ML-r²SCAN predicts that Nd2RhPb (C2/c) (remark: 4f levels left out) has a predicted bandgap energy of 0.00 eV.
ML-r²SCAN predicts that Ca6La2YSi12Ir6 (R-3m) has a predicted bandgap energy of 0.00 eV.
ML-r²SCAN gives BaAg2In (P6_3/mmc) a predicted bandgap energy of 0.00 eV.
ML-r2SCAN+rVV10 gives Ge12O3As14 (I-4m2) a predicted bandgap energy of 0.07 eV.